Estimates, from a fitted model

Columns: ML-estimated bandgap [electron-volts]; ML-estimated volume per atom [Å³ per atom]; ML-estimated thermal conductivity [W/(m K)]
RbSb(NO4)2: 3.76 14.7 1.52
AgCd3InS5: 2.02 24 1.55
Cs3Nb9Te3.98W0.02O32: 3.33 15.5 1.37
Cl6CoNaRb2: 2.70 26 0.88
ZrZn2Cr4Te2Se8: 0.73 22 1.51
K2NaCe2As2S10: 2.14 26 0.99
ordered Al0.8In0.2Sb: 1.53 30 10.0
As2Ta2S7: 1.40 22 2.21
YLiCs2I6: 4.14 42 0.445
Li2ZrSO6: 5.55 10.8 3.14
cadmium metaborate: 5.10 9.8 6.7
GdCaPO: 1.95 19.7 3.07
Al3.2N0.8C3: 2.22 10.6 14.8
K0.94Tl0.06Tb2CuS4: 1.93 23 1.48
Ca2ScSb0.92Ta0.08O6: 3.79 12.2 4.10
Mg0.2Ni0.8O: 3.91 9.2 16.7
SrYb2GeSe6: 1.47 26 0.76
Ta3Pd2Se9S: 0.67 21 3.68
NaErTe2: 2.23 31 1.74
TiZn2GeSe3S3: 1.52 23 1.08
Cu2GeSe2.7S0.3: 0.99 21 1.16
Ge0.91Sn0.1Te: 0.62 28 1.25
Cd3SiS5: 2.95 23 1.62
Cu0.675Ga0.62Ge0.3468B0.0182S2: 2.30 19.5 1.79
I-42m Zn4SSe2Te: 2.45 23 4.57
Rb3DyGe2O7: 4.80 17.7 1.54
NdMoS2O: 0.64 17.4 2.80
MgVTlO4: 2.99 15.5 1.71
Gd4GaAsS9: 2.42 22 0.92
Gd0.75Yb0.25O1.4H0.2: 2.62 13.4 2.13
Cs5Hg2Au3Br18: 1.72 35 0.359
Si(TeO3)2: 4.58 13.9 3.19